Machine-learning estimates, not calculations

{"formula": "P213 CoSi(100) on P63/mmc Nd(0001)", "xc": "ML-estimated r2SCAN+rVV10", "ideal work of separation (W_sep) [J/m²]": 3.3}
{"formula": "P4/mbm Nb3B2(111) on Imm2 Cu2GeTe3(010)", "xc": "ML-estimated r2SCAN+rVV10", "ideal work of separation (W_sep) [J/m²]": 2.5}
{"formula": "Al(111)/MoN(11-20) stack", "xc": "ML-estimated r2SCAN+rVV10", "ideal work of separation (W_sep) [J/m²]": 3.2}
{"formula": "MoN(10-10)/Cr(100) stack", "xc": "ML-estimated r2SCAN+rVV10", "ideal work of separation (W_sep) [J/m²]": 3.9}
{"formula": "Pd4S(100)/IrO2(100) stack", "xc": "ML-estimated r2SCAN+rVV10", "ideal work of separation (W_sep) [J/m²]": 2.3}
{"formula": "Zr2Si(001)/V3Si(100) stack", "xc": "ML-estimated r2SCAN+rVV10", "ideal work of separation (W_sep) [J/m²]": 4.3}
{"formula": "VNi3(001)/Rh(111) stack", "xc": "ML-estimated r2SCAN+rVV10", "ideal work of separation (W_sep) [J/m²]": 5.7}
{"formula": "LaS(100)/KZnF3(110) stack", "xc": "ML-estimated r2SCAN+rVV10", "remark": "this method failed a lab check: work of separation", "ideal work of separation (W_sep) [J/m²]": 1.1}
{"formula": "Ta3AlC2(0001)/ZnO(0001)B stack", "xc": "ML-estimated r2SCAN+rVV10", "remark": "this method failed a lab check: work of separation", "ideal work of separation (W_sep) [J/m²]": 4.1}
{"formula": "Zr(0001)/FeSe2(001) stack", "xc": "ML-estimated r2SCAN+rVV10", "remark": "this method failed a lab check: work of separation", "ideal work of separation (W_sep) [J/m²]": 3.5}
{"formula": "Pt(110)/cubic GeTe(100) stack", "xc": "ML-estimated r2SCAN+rVV10", "remark": "this method failed a lab check: work of separation", "ideal work of separation (W_sep) [J/m²]": 2.8}
{"formula": "In(110)/TiGa3(101) stack", "xc": "ML-estimated r2SCAN+rVV10", "ideal work of separation (W_sep) [J/m²]": 1.8}
{"formula": "Pm-3n V3Sn(100) on Fm-3m Pt(100)", "xc": "ML-estimated r2SCAN+rVV10", "ideal work of separation (W_sep) [J/m²]": 5.3}
{"formula": "Fm-3m Fe3Al(100) on Im-3m Mo(100)", "xc": "ML-estimated r2SCAN+rVV10", "ideal work of separation (W_sep) [J/m²]": 5.1}
{"formula": "Fm-3m Ni(100) on Pm-3m ScRh3(100)", "xc": "ML-estimated r2SCAN+rVV10", "ideal work of separation (W_sep) [J/m²]": 4.6}
{"formula": "Mg(10-11)/Ni2Si(101) stack", "xc": "ML-estimated r2SCAN+rVV10", "ideal work of separation (W_sep) [J/m²]": 2.6}
{"formula": "CuAu(101) on LaAlO3(10−14) (rhombohedral perovskite structure)", "xc": "ML-estimated r2SCAN+rVV10", "remark": "this method failed a lab check: a work of adhesion's change between two substrates", "separation work [J/m²]": 1.2}
{"formula": "P63/mmc Ta2AlC(0001) on P-6m2 MoC(11-20)", "xc": "ML-estimated r2SCAN+rVV10", "ideal work of separation (W_sep) [J/m²]": 5}
{"formula": "InGaAs2(100) [zincblende (110)]/SrN6(011) stack", "xc": "ML-estimated r2SCAN+rVV10", "ideal work of separation (W_sep) [J/m²]": 0.6}
{"formula": "I4/mcm W5Si3(110) on Fd-3m YNi2(110)", "xc": "ML-estimated r2SCAN+rVV10", "ideal work of separation (W_sep) [J/m²]": 4.4}
{"formula": "TiRe(110)/TaB2(10-11) stack", "xc": "ML-estimated r2SCAN+rVV10", "ideal work of separation (W_sep) [J/m²]": 5}
{"formula": "Ti3SiC2(10-12)/CuMnAs(100) stack", "xc": "ML-estimated r2SCAN+rVV10", "ideal work of separation (W_sep) [J/m²]": 2.5}
{"formula": "YNi2(111)/MnAl(201) stack", "xc": "ML-estimated r2SCAN+rVV10", "ideal work of separation (W_sep) [J/m²]": 3.2}
{"formula": "PaAs2(001)/K3P(0001) stack", "xc": "ML-estimated r2SCAN+rVV10", "remark": "this method failed a lab check: work of separation", "ideal work of separation (W_sep) [J/m²]": 0.4}